Machine-learning estimates, not calculations

compound, theory, remark, work of separation [J m⁻²]
Ni(001) on NbO(110) (niobium monoxide structure), surrogate r2SCAN+rVV10, "this method has passed no lab check, and failed one on pairs that react", 3.81
Sn(100)/Ta-terminated tungsten carbide-type TaN(10−12) interface, surrogate r2SCAN+rVV10, "this method has passed no lab check, and failed one on pairs that react", 2.99
Si(110)/SrBi2O4(100), surrogate r2SCAN+rVV10, -, 0.37
NiSi(001)/GeAsSe(001), surrogate r2SCAN+rVV10, this method failed a lab check: work of separation, 0.86
P-6m2 TaN(11-20) on Pm-3m ScPt3(111), surrogate r2SCAN+rVV10, -, 4.49
P4/nmm PbBrF(001) on Fm-3m PbS(100), surrogate r2SCAN+rVV10, -, 0.38
Al(110)/NbIr3(100), surrogate r2SCAN+rVV10, -, 5.64
Pnma PtGe(001) on P-4m2 AlGaAs2(100) [zincblende (110)], surrogate r2SCAN+rVV10, this method failed a lab check: work of separation, 1.27